Learned estimates of DFT results for materials that may not exist:

single-layer HfSe2 supported on In (001); ML-r2SCAN+rVV10; ideal work of separation (unrelaxed): 0.4 J m⁻²
Ir (001) in contact with BeAl2O4 (100) (olivine type); ML-r2SCAN+rVV10 with HSE06 band edges; Schottky barrier to the conduction band: 5.4 eV